Surrogate-model predictions

monoclinic HfO2 (P21/c), Fe on the Hf site paired with Si on the Hf site by ML-HSE06 (remark: shallow levels aren't counted) -> ε(+1/0) referenced to the valence band edge 0.82 eV